Machine-learning estimates, not calculations

{"formula": "wurtzite GaN", "case": "Si in place of one N atom beside a Ca_Ga substitution", "xc": "ML-HSE06", "defect-pair binding energy for Ca_Ga(-1) + Si_N(+1) → Ca_Ga–Si_N(0) [eV]": 0.56}
{"formula": "4H-SiC", "case": "nearest-neighbour configuration of one Se atom in place of a host C atom and a single Se atom replacing Si", "xc": "ML-estimated HSE06", "defect-pair binding energy for Se_C(0) + Se_Si(0) → Se_C–Se_Si(0) [eV]": 1.4}
{"formula": "cubic BN", "case": "Sn_B-Mn_i complex", "xc": "ML-HSE06", "binding energy at E_F = mid-gap [eV]": -0.33}
{"formula": "orthorhombic Si2N2O", "case": "S at a site normally held by O paired with a single Sc atom replacing Si at nearest-neighbour distance", "xc": "ML-HSE06", "binding energy (positive if they attract) (S_O(0) + Sc_Si(-1) → S_O–Sc_Si(-1)) [eV]": 0.22}
{"formula": "baddeleyite-type HfO2", "case": "vacant hafnium site beside iron substituting for hafnium", "xc": "ML-estimated HSE06", "stabilization energy of the pair in Fe_Hf(-1) + v_Hf(-3) → Fe_Hf–v_Hf(-4) [eV]": -0.01}
{"formula": "anatase TiO2", "case": "1NN complex of the N-on-O substitution with B substituting for Ti", "xc": "ML-estimated HSE06", "fixed-charge binding energy for B_Ti(-1) + N_O(-1) → B_Ti–N_O(-2) [eV]": 0.19}
{"formula": "germanium", "case": "As_Ge substitution next to Te in place of one Ge atom", "xc": "surrogate HSE06", "binding energy evaluated at the conduction band's bottom [eV]": 0.29}
{"formula": "zinc-blende CdTe", "case": "selenium substituting for tellurium beside gallium replacing a tellurium atom", "xc": "estimated HSE06", "complex binding energy, Ga_Te(+3) + Se_Te(0) → Ga_Te–Se_Te(+3) [eV]": 0.12}
{"formula": "β-Ga2O3", "sg": "C2/m", "case": "Ta on Ga's site next to Ta on Ga's site", "xc": "ML-estimated HSE06", "binding energy (positive if they attract) (between neutral defects) [eV]": 0.44}
{"formula": "rhombohedral LaAlO3", "case": "Sc substituting for La next to an O interstitial", "xc": "ML-HSE06", "equilibrium binding energy at the valence band's top [eV]": 0.5}
{"formula": "quartz-type GeO2", "case": "complex of iron on the germanium site and lithium on the germanium site", "xc": "ML-predicted HSE06", "binding energy of the complex formed via Fe_Ge(-1) + Li_Ge(-1) → Fe_Ge–Li_Ge(-2) [eV]": 1}
{"formula": "bixbyite In2O3", "sg": "Ia-3", "case": "Ba on In's site next to N on O's site", "xc": "estimated HSE06", "energy gain upon Ba_In(-1) + N_O(+3) → Ba_In–N_O(+2) [eV]": 1.87}